Estimates, from a fitted model

# ML-estimated volume per atom [Å³]; ML-estimated bulk modulus [GPa]; ML-estimated Debye characteristic temperature [K]
S2SeH4BC6Cl3 = 15.8 10.9 208
V2K3CuS12 = 24 20.4 226
zinc chromate = 12.5 77 435
Li2TiS8P2 = 21 23.8 279
CeCdGa = 24 65 245
Mn2VHS5 = 18.5 40.0 278
ErLu2Fe3 = 18.9 88 256
Tb2(Sc2Ge)3 = 23 70 330
Ba2CuTe0.79W0.21O6 = 13.7 106 351
OS2NF5 = 15.1 8.7 176
SrLiH3SO6 = 10.8 44.0 385
KInCu2S3 = 22 41.3 247
K3CoS3 = 28 22.7 225
Y3BWO9 = 11.9 131 443
Sr2Fe3P4K2O16 = 13.2 73 449
TiPbF3 = 15.3 64 240
H9NO11P2Sc2 = 9.8 46.3 467
RePBr8O (Pnma, #62) = 31 9.0 114
Sr0.9Ba0.1Zn = 32 26.1 189
La6O = 32 39.6 177
RbAlI4 = 45 9.1 101
BaGe4Ir9 = 15.8 223 256
sodium plumbite = 17.0 37.1 251
CeNi12Te6 = 16.6 94 265
Br3H4O2V = 16.0 16.3 202
Sr3TiI6C6Cl7N9 = 25 16.1 167
As4H10GeO4 = 12.8 13.5 237
SbSe2Br6N = 32 10.9 118
Sr2NaCaFe3O8 = 12.8 120 444
Ba2Co0.9Cd0.1WO6 = 13.4 143 357
RbSnCuF7 = 14.8 32.7 277
SmFe3La4O12 = 12.9 161 432